# Learned estimates of DFT results for possibly hypothetical materials (not simulated directly)

Formula & Symmetry & Case & Method & Remark & Result \\
\hline
Cd$_4$MoRh$_2$W & P-6m2, #187 & - & ML-r2SCAN & - & bulk modulus 133 GPa \\
amorphous Sc65Si35 oxynitride with 33% N & - & - & ML-HSE06 & a learned potential made the glass & predicted E$_g$ including tail states 4.02 eV \\
CaTiO3 & P63/mmc & - & ML-HSE06 & without LO-TO splitting & maximum zone-center phonon frequency (no LO-TO splitting) 840 cm-1 \\
silver(I) nitrate & R3c, #161 & Eu$_{Ag}$ & ML-HSE06 & further charges may be stable & trap level E$_t$ − E$_v$ (1+/0) 3.40 eV \\
C$_4$H$_{12}$BrO & P4/nmm, #129 & - & ML-r²SCAN+rVV10 & - & average electron effective mass 0.93 m_e \\
crystalline VWN2 on amorphous HfSiO4 & - & - & ML-r2SCAN & a learned potential made the glass & unrelaxed work of separation 1.27 J/m2 \\
GdB2 on AlGaN2(0001) & - & - & ML-r2SCAN & - & interface energy E$_{int}$ 0.02 J/m2 \\
amorphous Fe31H69 at 2.215 g/cm³ & - & - & ML-r²SCAN+rVV10 & a learned potential made the glass & formation energy per atom (E$_{form}$) 0.19 eV per atom \\
bilayer AgS2I & - & - & ML-r²SCAN+rVV10 & this method failed a lab check & work of adhesion 0.273 J/m2 \\
fergusonite GdNbO$_4$ (110) with a hexagonal Zr$_5$Si$_3$ (10-10) overlayer, coincidence cell 3 & - & - & ML-r²SCAN+rVV10 with HSE06 band edges & this method failed a lab check; 4f levels left out & Schottky barrier Φ$_n$ 0.70 eV \\
Ba3AuAs & C2/m & - & ML-r²SCAN+rVV10 & - & predicted E$_g$ 0.00 eV \\
P63/mmc Ti2AlC(0001) on P-3m1 SrZn2P2(10-11), fit 2 & - & - & ML-r²SCAN+rVV10 & this method failed a lab check & interfacial work of separation 2.19 J/m2 \\
monolayer HfSe2 on Sn(101) & - & - & ML-r²SCAN+rVV10 & - & unrelaxed work of separation W$_{sep}$ 0.39 J/m2 \\
B$_2$Ca(AsO$_3$)$_2$·2H$_2$O & P-1, #2 & (001)-oriented surface & ML-r²SCAN+rVV10 & - & surface energy per unit area 0.31 J/m2 \\
CaHg$_3$Ti$_4$O$_{12}$ & R3, #146 & - & ML-HSE06 & - & high-frequency dielectric constant 6.02 \\
Mg$_3$Be$_6$ZnNi$_2$Se$_{12}$ & P-4m2, #115 & - & ML-r²SCAN+rVV10 & - & bulk modulus 73 GPa \\
SrZn$_3$Ti$_4$O$_{12}$ & Im-3, #204 & - & ML-r2SCAN & - & effective hole mass 1.94 m_e \\
LiGeSe2 & P-1 & Se on Li's site & ML-r²SCAN with HSE06 band edges & further charges may be stable & trap level E$_t$ − E$_v$ (0/1−) 1.20 eV \\
plutonium monotelluride & P6$_3$/mmc, #194 & - & an ML model of the bands' velocities (r²SCAN, with PBEsol's spin-orbit correction) & - & plasma energy ħω_p (r2SCAN) 1.20 eV \\
In$_{0.0625}$Al$_{0.9375}$As$_{0.625}$P$_{0.375}$/Al$_{0.25}$Ga$_{0.75}$As$_{0.875}$P$_{0.125}$, pseudomorphic on GaAs(001) & - & - & ML-HSE06 with spin–orbit coupling & this method failed a lab check & VBM of In$_{0.0625}$Al$_{0.9375}$As$_{0.625}$P$_{0.375}$ relative to Al$_{0.25}$Ga$_{0.75}$As$_{0.875}$P$_{0.125}$ -0.49 eV \\
Ca8Be4InGa2Cu & P21/m & - & ML-r2SCAN & - & predicted E$_g$ 0.00 eV \\
VMo$_9$Se$_8$ & P4/m, #83 & - & ML-PBEsol & - & predicted E$_g$ 0.00 eV \\
KSiON & Pca2$_1$, #29 & - & ML-DD-RSH-CAM & - & predicted E$_g$ 6.98 eV \\
amorphous Ge66In34 oxide & - & - & ML-r2SCAN & a learned potential made the glass & zero-frequency dielectric constant 10.2 \\
MgGa2Te4 & R-3m & neutral Ga vacancy, Ga-rich & ML-r²SCAN+rVV10 & - & defect formation energy 1.66 eV \\
Li$_2$BC$_5$ & Cmcm, #63 & (131)-oriented surface & ML-r2SCAN & - & surface energy per unit area 1.09 J/m2 \\
CoSi$_2$ (110) contact to monolayer SnO & - & - & ML-r²SCAN+rVV10 with HSE06 band edges & this method failed a lab check & Schottky barrier Φ$_n$ 1.59 eV \\
NbFeLaIn & F-43m, #216 & - & ML-r2SCAN & - & predicted E$_g$ 0.00 eV \\
Sc2HfTaRu4 & R-3m & - & ML-r2SCAN & - & shear modulus G 102 GPa \\
Te$_3$AsAl$_3$ & R3m, #160 & (01-15)-oriented surface & ML-r²SCAN+rVV10 & - & surface energy per unit area 0.62 J/m2 \\
TiNi2C & Cmcm & (041) surface & ML-r2SCAN & - & workfunction 4.33 eV \\
LuHf2MgTa4N5 & I4mm & - & ML-r2SCAN & - & shear modulus G 131 GPa \\